Estimated by a model fitted to DFT

ML-r2SCAN+rVV10 predicts that a film of Zr(10-10) on PrAlO<sub>3</sub>(01-12) (remark: this method failed a lab check: work of separation) has a work of separation of 2 J/m².
ML-r2SCAN+rVV10 predicts that Pd(001) on PbF2(110) (fluorite structure) (remark: this method failed a lab check: a work of adhesion's change between two substrates) has a work of separation of 0.8 J/m².
ML-r2SCAN+rVV10 gives Fd-3m YNi2(111) on Pm-3m YPt3(111) a work of separation of 3.4 J/m².
ML-r2SCAN+rVV10 predicts that P63mc MoN(10-10) on P-43m Cu3NbSe4(100) (remark: this method failed a lab check: work of separation) has a work of separation of 1.1 J/m².
ML-r2SCAN+rVV10 gives a film of Rb<sub>2</sub>PtS<sub>2</sub>(013) on AlP(110) a work of separation of 0.7 J/m².
ML-r2SCAN+rVV10 predicts that a film of Ni<sub>3</sub>Sn<sub>4</sub>(20-1) on TiB<sub>2</sub>(10-11) has a work of separation of 2.7 J/m².
ML-r2SCAN+rVV10 predicts that Pbam PbZrO3(100) on Fm-3m Rb2Se(110) has a work of separation of 0.8 J/m².
ML-r2SCAN+rVV10 gives a film of Rh<sub>2</sub>S<sub>3</sub>(100) on cubic GeTe(100) a work of separation of 1.2 J/m².
ML-r2SCAN+rVV10 gives a film of Nb<sub>5</sub>Si<sub>3</sub>(110) on VTc(110) a work of separation of 5 J/m².
ML-r2SCAN+rVV10 gives a film of V<sub>3</sub>Si(110) on YSi(111) a work of separation of 3.2 J/m².
ML-r2SCAN+rVV10 predicts that the BeAl<sub>2</sub>O<sub>4</sub>(101) (olivine structure)–Pt(001) interface (remark: this method failed a lab check: a work of adhesion's change between two substrates) has a work of separation of 1.7 J/m².
ML-r2SCAN+rVV10 predicts that a film of Ti<sub>2</sub>N(210) on BaMg<sub>2</sub>Bi<sub>2</sub>(10-11) (remark: this method failed a lab check: work of separation) has a work of separation of 1.5 J/m².